Zr in P63/mmc, #194, isolated Ge impurity by ML-r2SCAN → dissolution energy from the elemental solute -1.07 eV
Co in Fm-3m, #225, isolated Zr impurity by ML-r2SCAN → dissolution energy from the elemental solute 0.27 eV
In in Fm-3m, dilute P solute by ML-r2SCAN → dissolution energy from the elemental solute 0.86 eV
Sb in R-3m, #166, isolated Fe impurity by ML-r²SCAN+rVV10 → dissolution energy from the elemental solute 1.74 eV
Hf in P63/mmc, #194, isolated Y impurity by ML-r2SCAN → dissolution energy from the elemental solute 0.64 eV
Mn in I-43m, #217, isolated Cu impurity by ML-r2SCAN → dissolution energy from the elemental solute -0.11 eV